non-crystalline Co72Hf20Mo8 was studied in ML-r²SCAN (remark: a learned potential made the glass), where its energy of formation from the elements equals 0.00 eV/atom. Within ML-r²SCAN, amorphous Zr48Cu52 (remark: a learned potential made the glass) is found to have an energy of formation from the elements of -0.04 eV/atom. amorphous Ge31Se54S15 was studied in ML-r2SCAN+rVV10 (remark: a learned potential made the glass), where its energy of formation from the elements equals -0.20 eV/atom. H28Mo40Si32 glass (mass density 1.793 g cm⁻³) was studied in ML-r2SCAN+rVV10 (remark: a learned potential made the glass), where its energy of formation from the elements equals 0.06 eV/atom. Within ML-r2SCAN+rVV10, amorphous Si12S75Se13 (remark: a learned potential made the glass) is found to have an energy of formation from the elements of -0.14 eV/atom. HfO2-Y2O3-CaO glass (22.7 mol% Y2O3 and 7.4 mol% CaO, balance HfO2) was studied in ML-r2SCAN+rVV10 (remark: a learned potential made the glass), where its energy of formation from the elements equals -3.77 eV/atom. Within ML-r2SCAN+rVV10, amorphous Zn69Ga17In14 oxide (remark: a learned potential made the glass) is found to have an energy of formation from the elements of -1.66 eV/atom. Co36Ge13Sb32Te19 glass was studied in ML-r2SCAN+rVV10 (remark: a learned potential made the glass), where its energy of formation from the elements equals 0.02 eV/atom. amorphous In69B22Zn9 oxide was studied in ML-r2SCAN+rVV10 (remark: a learned potential made the glass), where its energy of formation from the elements equals -1.94 eV/atom. Within ML-r2SCAN+rVV10, SiO2-ZrO2-Al2O3-B2O3 glass (16.3 mol% ZrO2, 5.4 mol% Al2O3 and 3.3 mol% B2O3, balance SiO2) (remark: a learned potential made the glass) is found to have an energy of formation from the elements of -3.04 eV/atom. MgO-WO3-SiO2 glass (31 mol% WO3 and 22 mol% SiO2, balance MgO) was studied in ML-r2SCAN+rVV10 (remark: a learned potential made the glass), where its energy of formation from the elements equals -2.68 eV/atom. Within ML-r2SCAN+rVV10, amorphous Ti55Ca25La20 oxynitride with 30% N (remark: a learned potential made the glass) is found to have an energy of formation from the elements of -2.87 eV/atom. Within ML-r2SCAN+rVV10, La2O3-SiO2-TiO2 glass (32.5 mol% La2O3 and 15.9 mol% TiO2, balance SiO2) (remark: a learned potential made the glass) is found to have an energy of formation from the elements of -3.47 eV/atom. Within ML-r2SCAN+rVV10, Sb40Se44Te16 glass (remark: a learned potential made the glass) is found to have an energy of formation from the elements of -0.14 eV/atom. amorphous Fe oxynitride with 49% N was studied in ML-r2SCAN+rVV10 (remark: a learned potential made the glass), where its energy of formation from the elements equals -0.80 eV/atom. Nb0.1B0.1C0.8 glass (mass density 2.367 g cm⁻³) was studied in ML-r2SCAN+rVV10 (remark: a learned potential made the glass), where its energy of formation from the elements equals 0.42 eV/atom.